Estimated by a model fitted to DFT

crystal & method & remark & ideal work of separation [J/m²] \\
\hline
CaGa₂As₂(10-14)/RbTmO₂(10-14) & ML-predicted r2SCAN+rVV10 & - & 0.85 \\
NiSb(10-11)/tetragonal PbTiO₃(100) & ML-predicted r2SCAN+rVV10 & this method failed a lab check: work of separation & 1.48 \\
Ho(10-11)/KPrO₂(10-14) & ML-predicted r2SCAN+rVV10 & this method failed a lab check: work of separation & 0.97 \\
NbO(100)/Ge(110) & ML-predicted r2SCAN+rVV10 & this method failed a lab check: work of separation & 3 \\